Surrogate-model predictions

- film of Pnma TiSi (001) on C2/m NbAs2 (20-1): ML-predicted r²SCAN+rVV10 work of separation 2.1 J/m²
- film of Im-3m V (100) on Fm-3m NaF (100): ML-predicted r²SCAN+rVV10 (remark: this method failed a lab check: work of separation) work of separation 0.4 J/m²
- Fm-3m Ag(110) on I4/mcm Mo5Ge3(110): ML-predicted r²SCAN+rVV10 work of separation 2.4 J/m²
- film of F-43m InSb (100) on P-3m1 ZrSe2 (0001): ML-predicted r²SCAN+rVV10 work of separation 0.3 J/m²
- film of I4/mmm Sr3Ti2O7 (001) on I4/mmm Cs2HgO2 (001): ML-predicted r²SCAN+rVV10 work of separation 0.3 J/m²
- film of I4/mmm MoSi2 (001) on C2/m Nb2Se (001): ML-predicted r²SCAN+rVV10 work of separation 1.8 J/m²
- P42/mnm ZnF2(100) on Pm-3m SrTiO3(110): ML-predicted r²SCAN+rVV10 work of separation 2 J/m²
- film of I4_1md TaAs (001) on Fm-3m Co2FeAl (111): ML-predicted r²SCAN+rVV10 work of separation 5.5 J/m²
- film of I4/mmm TiAl3 (101) on I-42d CuPN2 (110): ML-predicted r²SCAN+rVV10 (remark: this method failed a lab check: work of separation) work of separation 2.8 J/m²
- film of F-43m YNiBi (110) on P2_1/m ZrS3 (001): ML-predicted r²SCAN+rVV10 work of separation 1.1 J/m²
- film of P4/nmm LaOBr (001) on I4/mcm TlSe (211): ML-predicted r²SCAN+rVV10 work of separation 0.2 J/m²
- film of Pnma IrGe (011) on P-3m1 SrMg2N2 (10-11): ML-predicted r²SCAN+rVV10 (remark: this method failed a lab check: work of separation) work of separation 1.7 J/m²
- film of Pm-3m FeNi3 (111) on Fm-3m BaF2 (111): ML-predicted r²SCAN+rVV10 (remark: this method failed a lab check: work of separation) work of separation 0.6 J/m²
- film of Cmcm SrSn (111) on Pm-3m Rb3AuO (110): ML-predicted r²SCAN+rVV10 (remark: this method failed a lab check: work of separation) work of separation 0.6 J/m²
- W (110)/Al2SiO5 (101) interface: ML-predicted r²SCAN+rVV10 (remark: this method failed a lab check: a work of adhesion's change between two substrates) work of separation 1.4 J/m²
- P6/mmm YGa2(10-11) on I41md NbAs(103): ML-predicted r²SCAN+rVV10 work of separation 1.8 J/m²